| crystal | symmetry | functional | remark | estimated band gap [eV] |
|---|---|---|---|---|
| MnS3 | P21/c | ML-HSE06 | - | 1.18 |
| tetragonal Ca₃TiRuO₇ | I4mm | ML-HSE06 | - | 0.04 |
| orthorhombic LaAs₃O₉ | C222₁ | ML-HSE06 | - | 5.29 |
| orthorhombic TlCrF₄ | Pnma | ML-DD-r²SCANH with spin-orbit coupling | - | 5.68 |
| orthorhombic AlSn₂F₁₁ | Iba2 | ML-HSE06 | - | 6.18 |
| rhombohedral Ga₂NbO₄ | R3̄m | ML-HSE06 | - | 0.00 |
| tetragonal In₇BAs₈S₃₂ | P4̄ | ML-HSE06 | - | 2.86 |
| tetragonal Tl₄PdBr₆ | P4/mnc | ML-HSE06 | - | 1.80 |
| triclinic ordered Zr₀.₅Ti₁.₅RuO₆ | P1̄ | ML-HSE06 | - | 1.59 |
| triclinic BeZnH₄ | P1 | ML-HSE06 | - | 5.28 |
| monoclinic Na₃Bi₂InTe₆ | C2/m | ML-HSE06 | - | 1.21 |
| rhombohedral LaScO₃ (lanthanum scandate) | R3̄c | ML-HSE06 | - | 5.78 |
| AgDyS2 | R-3m | ML-HSE06 | 4f levels left out | 2.86 |
| trigonal BaIn₂Sn₂ | P3̄m1 | ML-HSE06 | - | 0.00 |
| trigonal Fr₃IrSb₂O₆ | P3̄m1 | ML-HSE06 | - | 2.46 |
| tetragonal AgY₃SiMo₃O₁₆ | P4̄ | ML-HSE06 | - | 3.16 |